Surrogate-model predictions

With ML-estimated DFT-HSE06, we obtain for Si on In's site next to Sr on In's site in bixbyite In2O3 (Ia-3) (remark: shallow levels aren't counted) an ε(+/0) − E_v of 0.68 eV.